Compound  Functional  Interlayer distance at the interface [Å]
thortveitite-type Y₂Si₂O₇ (110) with a Pt (001) overlayer  ML-r²SCAN+rVV10  2.12
Cu3Au(111) on ZrSi(210) (FeB structure)  ML-r²SCAN+rVV10  1.79